{"compound": "rhombohedral YZrCo7 intermetallic", "space_group": "R-3m, no. 166", "system": "(0001) face", "method": "an ML model of the study of adsorption in HSE06+D4 (starting from r²SCAN's structures)", "HSE06-D4 adsorption energy of CH3 [eV]": 0.02}
{"compound": "Si3GaAl2", "space_group": "P4/mmm", "system": "(311) surface", "method": "ML-r2SCAN", "vacuum work function [eV]": 4.36}
{"compound": "MoRe–a-ZrO2 interface, interfacial oxygen 4.5 nm⁻²", "method": "ML-r2SCAN", "remark": "a learned potential made the glass", "unrelaxed interfacial separation energy per unit area [J m⁻²]": 3.22}
{"compound": "LaIr2Sb2", "space_group": "I4/mmm", "method": "ML-r2SCAN", "electrical resistivity at 300 K [μΩ·cm]": 58}
{"compound": "tetragonal Gd3Si6N11(110) surface", "space_group": "P4bm, no. 100", "method": "ML-r2SCAN", "valence band maximum below the vacuum level [eV]": 3.56}
{"compound": "amorphous Se0.44As0.23Nb0.22Te0.11", "method": "ML-r²SCAN+rVV10", "remark": "a learned potential made the glass", "elastic modulus [GPa]": 28.5}
{"compound": "PtCoO2 on β-Ga2O3(-201)", "method": "ML-r2SCAN", "interfacial energy per unit area (γ_int) [J m⁻²]": 0.41}
{"compound": "β-Ga2O3/β-Al0.25Ga1.75O3 on β-Al0.5In0.25Ga1.25O3(010)", "method": "an ML model of a dielectric-dependent hybrid + SOC", "remark": "this method failed a lab check", "conduction band offset Ec(second layer) − Ec(first layer) [eV]": 0.23}
{"compound": "monoclinic cesium zinc indium arsenide (CsZnInAs2)", "space_group": "C2/m, no. 12", "system": "As monovacancy", "method": "ML-r²SCAN+rVV10 with HSE06 band edges", "remark": "further charges may be stable", "trap level Et − Ev (+1/0) [eV]": 0.70}
{"compound": "BaMg2Bi2", "space_group": "P-3m1", "system": "Sn on Bi's site", "method": "ML-r²SCAN+rVV10 with HSE06 band edges", "remark": "further charges may be stable", "trap level Et − Ev (+1/0) [eV]": 0.01}
{"compound": "In2AsP(001)/LaIr2 interface", "method": "ML-r2SCAN", "interfacial energy per unit area (γ_int) [J m⁻²]": -0.04}
{"compound": "amorphous Nb74W13C13 oxide", "method": "ML-r2SCAN", "remark": "a learned potential made the glass", "ε(0)": 18.6}
{"compound": "As2TiSe5", "space_group": "Pc", "method": "ML-r²SCAN+rVV10", "predicted band gap Eg [eV]": 0.52}
{"compound": "amorphous Si38As19Te38Se5", "method": "an ML model of a learned potential", "mass per unit volume [g/cc]": 4.13}
{"compound": "monoclinic cesium aluminum oxide (Cs2Al2O4)", "space_group": "P2_1/c, no. 14", "method": "ML-r2SCAN", "ε(0)": 9.2}
{"compound": "trigonal Bi2O2Se", "space_group": "P-3m1, no. 164", "method": "ML-HSE06", "high-frequency dielectric constant": 9.7}
{"compound": "BaTiF6(10-10) with an Al(110) overlayer", "method": "ML-r²SCAN+rVV10", "remark": "this method failed a lab check", "interfacial work of separation [J m⁻²]": 0.40}
{"compound": "PbZr0.75Ti0.25O3/AgNbO3 interface, (001) orientation, at the in-plane lattice constant of Sr0.5Pb0.5Hf0.75Ti0.25O3", "method": "an ML model of a dielectric-dependent hybrid + SOC", "remark": "this method failed a lab check", "conduction band offset Ec(second layer) − Ec(first layer) [eV]": -1.04}
{"compound": "Be4TeS3", "space_group": "I-42m", "system": "(001) surface", "method": "ML-r²SCAN+rVV10", "valence band maximum below the vacuum level [eV]": 6.05}
{"compound": "crystalline AlW–a-HfO2 interface, interfacial oxygen 7 nm⁻²", "method": "ML-r2SCAN", "remark": "a learned potential made the glass", "unrelaxed interfacial separation energy per unit area [J m⁻²]": 3.02}
{"compound": "amorphous Zr0.83Al0.17Ox", "method": "ML-r²SCAN+rVV10", "remark": "a learned potential made the glass", "elastic modulus [GPa]": 142}
{"compound": "CuAlS2(103) with a LiI(100) overlayer", "method": "ML-r²SCAN+rVV10", "remark": "this method failed a lab check", "interfacial work of separation [J m⁻²]": 0.46}
{"compound": "MgS0.875Se0.0625Te0.0625/Ge interface, (110) orientation, at the in-plane lattice constant of Si", "method": "ML-HSE06 + SOC", "remark": "this method failed a lab check", "conduction band offset Ec(second layer) − Ec(first layer) [eV]": -0.36}
{"compound": "rhombohedral Ho2Ru3Cu intermetallic", "space_group": "R-3m, no. 166", "method": "ML-r²SCAN, from the Fermi surface", "mean plasma frequency [eV]": 4.07}
{"compound": "cubic LiAgGe2Cl6(210) surface", "space_group": "Pa-3, no. 205", "method": "ML-r2SCAN", "valence band maximum below the vacuum level [eV]": 6.91}
{"compound": "amorphous hafnium zirconium oxynitride (Hf0.5Zr0.5O1.714N0.19)", "method": "ML-r²SCAN with HSE06's shift", "remark": "a learned potential made the glass; this method failed a lab check", "predicted Tauc optical gap [eV]": 4.10}
{"compound": "amorphous As43Sb20Se37", "method": "ML-HSE06", "remark": "a learned potential made the glass", "predicted band gap Eg excluding band-tail states [eV]": 1.73}
{"compound": "Pbam PbZrO3(001) on P63/mmc InGaO3(11-20)", "method": "ML-r²SCAN+rVV10 with HSE06 band edges", "valence band offset Ev(film) − Ev(substrate) [eV]": 0.85}
{"compound": "orthorhombic barium strontium zirconium oxide (BaSrZr2O6)", "space_group": "Imm2, no. 44", "system": "neutral O monovacancy, O-rich growth conditions", "method": "ML-HSE06", "formation energy [eV]": 6.68}
{"compound": "amorphous Hf0.55Ge0.37In0.08", "method": "ML-r²SCAN+rVV10", "remark": "a learned potential made the glass", "density (d) [g/cc]": 11.44}
{"compound": "diamond(100)/Sr interface", "method": "ML-r²SCAN with HSE06 band edges", "remark": "this method failed a lab check", "electron barrier height [eV]": 4.24}
{"compound": "triclinic TbAgSbP", "space_group": "P1, no. 1", "method": "ML-r2SCAN", "remark": "4f levels left out", "predicted band gap Eg [eV]": 0.00}